Machine-learning estimates, not calculations

surrogate r2SCAN+rVV10 predicts that Pnma CaTiO3 (100) covered by F-43m AlSb (110) has a W_sep of 0.91 J/m^2.

surrogate r2SCAN+rVV10 predicts that I4/mmm In (101) covered by P4/mmm TaRu (101) has a W_sep of 2.62 J/m^2.

surrogate r2SCAN+rVV10 predicts that Pm-3m YbHg (111) covered by Cmcm ZrGe2 (010) has a W_sep of 2.02 J/m^2.

surrogate r2SCAN+rVV10 gives I4/mmm Na4OI2 (001) covered by Cmce KO (010) a W_sep of 0.37 J/m^2.

surrogate r2SCAN+rVV10 gives R-3 MgTiO3 (0001) covered by R-3m PtCoO2 (0001) (remark: this method failed a lab check: work of separation) a W_sep of 2.57 J/m^2.

surrogate r2SCAN+rVV10 predicts that Nb(110) on TaC(110) (rock salt structure) (remark: this method has passed no lab check, and failed one on pairs that react) has a W_sep of 5.27 J/m^2.

surrogate r2SCAN+rVV10 gives P-3m1 MgAl2C2 (0001) covered by P63/mmc Tm (10-10) (remark: this method failed a lab check: work of separation) a W_sep of 2.04 J/m^2.

surrogate r2SCAN+rVV10 gives Fm-3m Pd(110) on Fm-3m Co2MnSi(211) a W_sep of 4.65 J/m^2.

surrogate r2SCAN+rVV10 predicts that I4/mmm SnF4(001) on I-42m Cu2ZnGeSe4(001) has a W_sep of 0.43 J/m^2.

surrogate r2SCAN+rVV10 gives a film of Ta (110) on OsB2 (110) (remark: this method has passed no lab check, and failed one on pairs that react) a W_sep of 5.38 J/m^2.

surrogate r2SCAN+rVV10 predicts that R-3m B13C2 (0001) covered by P4/mmm TiAl (101) has a W_sep of 4.49 J/m^2.

surrogate r2SCAN+rVV10 gives a film of TiN (001) on Mo2N (101) (remark: this method has passed no lab check, and failed one on pairs that react) a W_sep of 2.84 J/m^2.